Properties predicted by machine learning

With ML-DFT-HSE06, we obtain for Na$_{5}$NbO$_{5}$ [No. 15] an electronic permittivity of 2.7. Calculations on amorphous SiO$_{2}$-doped GeO$_{2}$ (12 mol% SiO$_{2}$) with ML-DFT-r2SCAN (remark: a learned potential made the glass) yield a static dielectric constant of 5.3. Calculations on AlNi$_{5}$Sc$_{6}$ [No. 65] with ML-DFT-r2SCAN yield a shear modulus of 47 GPa. Calculations on P migration by the vacancy mechanism in BC2P [I-42d] (charge: 3, path: the easiest) with ML-HSE06 on a learned potential's paths yield a migration barrier of 3.6 eV. Calculations on a NbO$_{2}$(10$\bar{3}$) slab [No. 14] (from the bulk band edges) with ML-DFT-HSE06 yield an ionization energy of 5.0 eV. Calculations on CsO$_{6}$TlV$_{2}$ [No. 15] with ML-DFT-r2SCAN yield a shear modulus of 11 GPa. With ML-r2SCAN+rVV10 with HSE06 band edges, we obtain for the monolayer MoSSe (Se side down)/Sb(01$\bar{1}$2) interface (remark: this method failed a lab check) an electron barrier of 0.7 eV. Calculations on a CdMg$_{2}$Sb$_{6}$Sr$_{3}$Zn$_{3}$(11$\bar{2}$0) slab [No. 156] with ML-DFT-r2SCAN yield a surface energy of 0.5 J/m2. Calculations on AlB$_{3}$CuO$_{7}$ [No. 67] with ML-DFT-r2SCAN yield an electronic permittivity of 3.5. Calculations on Zr2ScCo14Pt4 [Pmmm] with ML-DFT-r2SCAN yield a bulk modulus of 187 GPa. Calculations on Nb incorporated on the Hf sublattice (Nb$_{\mathrm{Hf}}$) in Bi$_{6}$HfO$_{16}$P$_{2}$ [No. 5] with ML-DFT-HSE06 (remark: further charges may be stable) yield a transition level above valence band (0/-1) of 3.9 eV. Calculations on the (001) surface of GaPd2Au3Cu4 [Amm2] with ML-RPBE yield an adsorption energy of H by RPBE of 0.0 eV. With ML-DFT-r2SCAN, we obtain for double perovskite Ba$_{2}$O$_{6}$SbTm an electronic permittivity of 4.0. With ML-DFT-r2SCAN, we obtain for a neutral Sr vacancy defect (Vac$_{\mathrm{Sr}}$) in Au$_{2}$BiSr [No. 225] (Sr-rich chemical potentials) a defect formation energy of 2.5 eV. Calculations on amorphous Hf82Al18 oxynitride with 35% N with ML-r2SCAN+rVV10 (remark: a learned potential made the glass) yield a formation energy of -2.9 eV/atom. Calculations on the SrF$_{4}$ bilayer with ML-r2SCAN+rVV10 (remark: this method failed a lab check) yield a work of separation of 0.36 J/m². Calculations on TaN on Ga2AsSb(001) with ML-DFT-r2SCAN yield an interface energy of -0.4 J/m². With ML-r2SCAN+rVV10, we obtain for a-La$_{2}$O$_{3}$-Ta$_{2}$O$_{5}$-Nb$_{2}$O$_{5}$ (molar ratio 66:29:5) (remark: a learned potential made the glass) a formation energy of -3.6 eV/atom. Calculations on AgAl$_{5}$P$_{8}$ [No. 216] with ML-DFT-r2SCAN yield an electronic permittivity of 11. With ML-DFT-r2SCAN, we obtain for F$_{4}$H$_{3}$K [No. 51] a hole mass of 14 m_e. Calculations on GdSrO3 [Pnma] with ML-r2SCAN+U yield an estimated band gap of 0.0 eV. Calculations on a-Te$_{66}$Se$_{28}$As$_{6}$ with ML-r2SCAN+rVV10 (remark: a learned potential made the glass) yield a density of 5.4 g/cm³. Calculations on Ni$_{2}$SnY$_{2}$ [No. 71] with ML-DFT-r2SCAN yield a phonon-limited resistivity at 300 K of 37 μΩ cm. With ML-r2SCAN+rVV10 with HSE06 band edges, we obtain for the monolayer ZrSe$_{2}$/Y(10$\bar{1}$0) interface (remark: this method failed a lab check) an electron barrier of 0.3 eV.